Estimates for ideal, clean interfaces

estimated r2SCAN+rVV10 predicts that ZrTe2(0001) on a Co2FeAl(111) substrate has a work of separation of 2.18 J/m².
estimated r2SCAN+rVV10 gives Ca(100) on a RuAl(100) substrate a work of separation of 2.88 J/m².
estimated r2SCAN+rVV10 gives R-3m PtCoO2(0001) on I4/mcm Ta5Si3(101) a work of separation of 6.45 J/m².
estimated r2SCAN+rVV10 predicts that HfH2(101) on a SrCaSn(001) substrate (remark: this method failed a lab check: work of separation) has a work of separation of 1.13 J/m².
estimated r2SCAN+rVV10 predicts that Fm-3m Cu(100) on P-3m1 HfS2(0001) (remark: this method failed a lab check: work of separation) has a work of separation of 1.02 J/m².
estimated r2SCAN+rVV10 gives Ti4O5(101) on an In(101) substrate a work of separation of 2.25 J/m².
estimated r2SCAN+rVV10 predicts that Pm-3m ScAl3(111) on R-3 CaPdF6(11-20) (remark: this method failed a lab check: work of separation) has a work of separation of 3.96 J/m².
estimated r2SCAN+rVV10 gives tetragonal HfO2(001) on a PbClF(001) substrate a work of separation of 0.33 J/m².
estimated r2SCAN+rVV10 gives CsCuO(010) on a SrCaSi(100) substrate a work of separation of 0.88 J/m².
estimated r2SCAN+rVV10 predicts that Al(111) on an Y4C5(010) substrate has a work of separation of 2.23 J/m².
estimated r2SCAN+rVV10 gives Pnma MoGe2(100) on Pm-3m LuPd(100) a work of separation of 3.55 J/m².
estimated r2SCAN+rVV10 gives P-3m1 CaZn2P2(10-11) on Fd-3m Ge(100) a work of separation of 0.85 J/m².
estimated r2SCAN+rVV10 predicts that TaP(103) on a Co2AlSi2(0001) substrate has a work of separation of 2.32 J/m².
estimated r2SCAN+rVV10 gives Tm(10-11) on a Ni3B(010) substrate a work of separation of 4.44 J/m².
estimated r2SCAN+rVV10 predicts that Pt3Si(11-1) on a Sr(0001) substrate has a work of separation of 2.96 J/m².
estimated r2SCAN+rVV10 gives NiSi2(110) on a Sb2S3(101) substrate (remark: this method failed a lab check: work of separation) a work of separation of 0.53 J/m².
estimated r2SCAN+rVV10 predicts that Ti2O3(0001) on a Ru(0001) substrate has a work of separation of 2.86 J/m².
estimated r2SCAN+rVV10 predicts that I41/amd Sn(100) on P63/mmc Mo2GaC(0001) has a work of separation of 3.36 J/m².
estimated r2SCAN+rVV10 gives the interface between CoAl(110) and YOF(0001) (rhombohedral oxyfluoride type) (remark: this method failed a lab check: a work of adhesion's change between two substrates) a work of separation of 0.38 J/m².
estimated r2SCAN+rVV10 predicts that AuSn(10-10) on a Pt2Si3(0001) substrate has a work of separation of 1.8 J/m².
estimated r2SCAN+rVV10 gives MoP(10-11) on a Cu3Sn(021) substrate a work of separation of 2.85 J/m².
estimated r2SCAN+rVV10 predicts that Fd-3m LaMg2(100) on P63/mmc Ta3AlC2(0001) has a work of separation of 2.76 J/m².
estimated r2SCAN+rVV10 gives Cu3Sn(001) on a Ta(110) substrate a work of separation of 3.28 J/m².
estimated r2SCAN+rVV10 predicts that bcc W(111) on a LaCd(100) substrate has a work of separation of 3.35 J/m².